{"compound": "hexagonal Ba2Y3Si3O12F", "space_group": "P63/m, No. 176", "method": "ML-DFT (r2SCAN)", "αh": 8.7}
{"compound": "DyBO3", "space_group": "P-1", "method": "ML-DFT (r2SCAN)", "αh": 5.8}
{"compound": "TiTlBS4", "space_group": "R-3m", "method": "ML-r2SCAN+rVV10 and r2SCAN", "αh": 1.83}
{"compound": "CaSnO2S", "space_group": "P4mm", "method": "ML-DFT (r2SCAN)", "αh": 2.69}
{"compound": "orthorhombic CaAgSO4", "space_group": "Cmcm, No. 63", "method": "ML-DFT (r2SCAN)", "αh": 6.4}
{"compound": "triclinic gallium rhenium iridium oxide (Ga4ReIrO9)", "space_group": "P1, No. 1", "method": "ML-DFT (r2SCAN)", "αh": 3.6}
{"compound": "rhombohedral AlFe7B8O24", "space_group": "R-3c, No. 167", "method": "ML-DFT (r2SCAN)", "αh": 2.66}
{"compound": "monoclinic PbSO4", "space_group": "P21/c, No. 14", "method": "ML-DFT (r2SCAN)", "αh": 7.9}
{"compound": "monoclinic AuPO4", "space_group": "C2/c, No. 15", "method": "ML-DFT (r2SCAN)", "αh": 2.07}
{"compound": "tetragonal potassium silver fluoride (KAgF4)", "space_group": "I4/mcm, No. 140", "method": "ML-DFT (r2SCAN)", "αh": 9.5}
{"compound": "trigonal francium sodium gallium fluoride (Fr2NaGaF6)", "space_group": "P-3m1, No. 164", "method": "ML-DFT (r2SCAN)", "αh": 23.8}
{"compound": "monoclinic barium strontium magnesium telluride (Ba2Sr3MgTe6)", "space_group": "C2/m, No. 12", "method": "ML-r2SCAN+rVV10 and r2SCAN", "αh": 1.92}
{"compound": "orthorhombic YPS4", "space_group": "Cmc21, No. 36", "method": "ML-r2SCAN+rVV10 and r2SCAN", "αh": 1.67}
{"compound": "orthorhombic iron phosphide (FeP2)", "space_group": "Pnnm, No. 58", "method": "ML-DFT (r2SCAN)", "αh": 0.49}
{"compound": "RbSmTiO4", "space_group": "P4/nmm", "method": "ML-DFT (r2SCAN)", "αh": 7.0}
{"compound": "cubic thallium niobium sulfide (Tl3NbS4)", "space_group": "I-43m, No. 217", "method": "ML-r2SCAN+rVV10 and r2SCAN", "αh": 2.64}